# Predictions of a model fitted to DFT for known or invented materials (not first-principles results)

Formula & Space group & System & Functional & Remark & Result \\
\hline
Ag$_3$KS$_2$(001) surface & C2/m & from the bulk band edges & ML-HSE06 & - & ionization energy 3.3 eV \\
MgO$_3$Pb$_3$Se$_2$TeZn$_2$(02$\bar{1}$) surface & P$\bar{1}$ & from the bulk band edges & ML-r2SCAN & - & ionization energy 5.0 eV \\
CaScAu2 & Fm-3m & - & ML-r2SCAN & - & estimated band gap 0.0 eV \\
Pb(110)/1L arsenene junction & - & - & ML-r2SCAN+rVV10 with HSE06 band edges & this method failed a lab check & electron barrier 0.6 eV \\
MgSeTe (Te content 31.25%)/In$_{0.1875}$Ga$_{0.8125}$As$_{0.0625}$P$_{0.125}$Sb$_{0.8125}$ heterojunction, pseudomorphic on InP(001) & - & - & ML-HSE06 + spin-orbit coupling & this method failed a lab check & hole barrier from the first layer into the second -1.8 eV \\
CaLaCuTe3 & Pnma & - & ML-HSE06 & - & estimated band gap 1.3 eV \\
Ta3B2 & P4/mbm & (201) surface & ML-PBEsol & - & work function 4.6 eV \\
Al$_4$Ca$_3$Ga$_4$ & I$\bar{4}$3m & - & ML-r2SCAN & - & plasma frequency 3.0 eV \\
Sc4Ga6Se11S4 & Pn-3m & N on Se's site, in the growth that favours it most & ML-r2SCAN+rVV10 with HSE06 band edges & further charges may be stable & formation energy with Fermi level in mid gap 1.9 eV \\
amorphous SiO$_2$–HfO$_2$ dielectric stack incorporating a layer of In–C–O with cation fractions of 75% In and 25% C & - & - & ML-r2SCAN & a learned potential made the glass; this method failed a lab check; the HfO2 is largely crystalline & threshold shift -0.16 V \\
Ce$_2$HfO$_6$ & P2$_1$/m & - & ML-HSE06 & - & estimated band gap 3.4 eV \\
TiSe$_2$/1L SnSe junction & - & - & ML-r2SCAN+rVV10 & - & unrelaxed work of separation 0.4 J/m² \\
CaO$_4$Zn$_3$ & Cm & point defect H$_{i}$ & ML-DD-RSH-CAM & further charges may be stable & transition level above valence band (+1/0) 4.4 eV \\
BO$_3$RbSr & P6$_3$/mmc & - & ML-r2SCAN & - & mean lattice thermal conductivity with one isotope of each element at 300 K by the Boltzmann equation in r2SCAN 2.3 W/(m K) \\
In$_2$MgO$_4$ & Fd$\bar{3}$m & - & ML-r2SCAN & - & bulk modulus 149 GPa \\
F$_6$SbSc & P$\bar{1}$ & - & ML-r2SCAN+U & - & mean electron effective mass 1.5 m_e \\
As$_7$Ga$_8$Sb & F$\bar{4}$3m & Ga diffusing interstitially, ion charge: 3, path: the easiest & ML-r2SCAN on a learned potential's paths & - & migration barrier 0.8 eV \\
glassy S$_{0.89}$Sb$_{0.07}$Si$_{0.04}$ & - & - & ML-r2SCAN+D3 & a learned potential made the glass & formation energy 0.0 eV/atom \\
Ge6Pb9O10F30 & Pnnm & - & ML-r2SCAN+U & - & mean electron effective mass 1.7 m_e \\
Na$_4$O$_5$Te & P1 & - & ML-r2SCAN & - & shear modulus 39 GPa \\
NaLi2AgS2 & Pmn21 & at 300 K & ML-r2SCAN & - & isotopically pure lattice thermal conductivity 1.2 W/(m K) \\
film of HoNiSb(110) (F$\bar{4}$3m) on PbTe(110) (Fm$\bar{3}$m) & - & - & ML-r2SCAN+rVV10 with HSE06 band edges & 4f levels left out & valence offset (film less substrate) 0.7 eV \\
Ca2Ru3O8 & Fm-3m & - & ML-r2SCAN & without LO-TO splitting & highest zone-center phonon frequency 660 cm-1 \\
AlNO$_2$Zn$_2$ & Cmc2$_1$ & point defect Si$_{Al}$ & ML-HSE06 & further charges may be stable & transition level above valence band (+1/0) 3.3 eV \\
film of HfO$_2$(101) (P4$_2$/nmc) on ZrS$_3$(001) (P2$_1$/m) & - & - & ML-r2SCAN+rVV10 with HSE06 band edges & - & valence offset (film less substrate) -1.0 eV \\
Ac$_2$GeSi$_3$ & Imm2 & - & ML-HSE06 & - & formation energy -0.6 eV/atom \\
Y2CuHfO6 & C2/m & at 300 K & ML-r2SCAN+U & - & isotopically pure lattice thermal conductivity 5 W/(m K) \\
CsHf$_6$NO$_{11}$(010) surface & C2/c & - & an ML model of the study of adsorption in HSE06 (starting from r2SCAN's structures) & - & adsorption energy of F by HSE06 1.2 eV \\
amorphous SiO$_2$–HfO$_2$ dielectric stack incorporating a layer of Ce–Tc–O with cation fractions of 50% Ce and 50% Tc & - & - & ML-r2SCAN & a learned potential made the glass; this method failed a lab check; the HfO2 is largely crystalline & threshold shift -0.40 V \\
LaO$_3$Y & Pnma & - & ML-HSE06 & - & static dielectric constant 35 \\
AuCeFrTe$_3$ & Cmcm & - & ML-r2SCAN+rVV10 & - & shear modulus 13 GPa \\
AsCrF$_{10}$Mo & P$\bar{1}$ & - & ML-r2SCAN+U & - & mean electron effective mass 15 m_e \\